Estimates for ideal, clean interfaces

| Formula | Functional | Remark | Result |
|---|---|---|---|
| Ti₆Ge₅(010)/Pt(110) junction | ML-estimated r²SCAN+rVV10 | - | work of separation (WoS) 5.03 J/m2 |
| Au(100)/HfW₂(111) junction | ML-estimated r²SCAN+rVV10 | - | work of separation (WoS) 4.42 J/m2 |
| Ir(100)/MnPd(101) junction | ML-estimated r²SCAN+rVV10 | - | work of separation (WoS) 4.63 J/m2 |
| Ta₄N₅(001)/VP(10-10) junction | ML-estimated r²SCAN+rVV10 | - | work of separation (WoS) 1.42 J/m2 |
| NiB(010)/Ba₂BiSbO₆(11-20) junction | ML-estimated r²SCAN+rVV10 | this method failed a lab check: work of separation | work of separation (WoS) 1.16 J/m2 |
| Ir(111) on KCl(110) (rock salt structure) | ML-estimated r²SCAN+rVV10 | this method failed a lab check: a work of adhesion's change between two substrates | interfacial cleavage energy 0.55 J/m2 |
| ScGe(001)/hexagonal ZnS(10-10) junction | ML-estimated r²SCAN+rVV10 | this method failed a lab check: work of separation | work of separation (WoS) 0.94 J/m2 |
| TaGe₂(10-11)/LiGa(111) junction | ML-estimated r²SCAN+rVV10 | - | work of separation (WoS) 1.53 J/m2 |
| CoAl(110) in contact with andalusite-structured Al₂SiO₅(001) | ML-estimated r²SCAN+rVV10 | this method failed a lab check: a work of adhesion's change between two substrates | interfacial cleavage energy 1.1 J/m2 |
| Re(0001) in contact with wurtzite-structured GaN(11−20) | ML-estimated r²SCAN+rVV10 | this method failed its lab check | interfacial cleavage energy 2.54 J/m2 |
| Na(110)/PtSe₂(0001) junction | ML-estimated r²SCAN+rVV10 | - | work of separation (WoS) 1.08 J/m2 |
| Pnnm NiSb2(101) on Fm-3m TiC(100) | ML-estimated r²SCAN+rVV10 | - | work of separation (WoS) 1.09 J/m2 |
| P4/mbm YB4(001) on Pnnm PtO2(110) | ML-estimated r²SCAN+rVV10 | this method failed a lab check: work of separation | work of separation (WoS) 5.5 J/m2 |
| P42/mnm MnO2(101) on P21/c La2Si2O7(001) | ML-estimated r²SCAN+rVV10 | - | work of separation (WoS) 1.58 J/m2 |
| Zr(0001)/Ti₃AlC(110) junction | ML-estimated r²SCAN+rVV10 | - | work of separation (WoS) 4.18 J/m2 |
| Ba₂Nb₅O₉(001)/FeNi₃(111) junction | ML-estimated r²SCAN+rVV10 | - | work of separation (WoS) 2 J/m2 |
| YPt₂(110)/HfB₁₂(100) junction | ML-estimated r²SCAN+rVV10 | - | work of separation (WoS) 3.57 J/m2 |
| V₅Si₃(100)/TaC(100) junction | ML-estimated r²SCAN+rVV10 | - | work of separation (WoS) 3.24 J/m2 |
| MnIr(112)/RuP₂(010) junction | ML-estimated r²SCAN+rVV10 | this method failed a lab check: work of separation | work of separation (WoS) 3.22 J/m2 |
| Cr(110) on PdSi(111) (MnP structure) | ML-estimated r²SCAN+rVV10 | this method has passed no lab check, and failed one on pairs that react | interfacial cleavage energy 3.55 J/m2 |
| DyH₂(110)/Cu₆Sn₅(100) junction | ML-estimated r²SCAN+rVV10 | - | work of separation (WoS) 1.56 J/m2 |
| CrB(010)/SnSe(111) (Cmcm) junction | ML-estimated r²SCAN+rVV10 | this method failed a lab check: work of separation | work of separation (WoS) 2.69 J/m2 |
| YSb(100)/TiN(100) junction | ML-estimated r²SCAN+rVV10 | - | work of separation (WoS) 0.95 J/m2 |
| ScSi(010)/Nd₂O₃(01-11) junction | ML-estimated r²SCAN+rVV10 | this method failed a lab check: work of separation | work of separation (WoS) 1.47 J/m2 |